Machine-learning estimates, not calculations

- Na(110) on TiC(110) (rock salt structure): surrogate r2SCAN+rVV10 (remark: this method has passed no lab check, and failed one on pairs that react) interfacial work of separation 1.5 J/m2
- orthorhombic FeSe2(010)/rhombohedral AlF3(10-14) interface: surrogate r2SCAN+rVV10 interfacial work of separation 0.8 J/m2